Estimates, from a fitted model

# ML-estimated incompressibility [GPa]
BaNi(CO₃)₂ (P2₁/m): 70
Zr1.51Ni2Sn1.49 (P42/mnm): 140
B₀.₈₇C₀.₁₃N₀.₆₇: 280
EuCo₀.₁Ni₀.₉O₃: 180
Rh₂O: 220
Na₂CaO₂: 72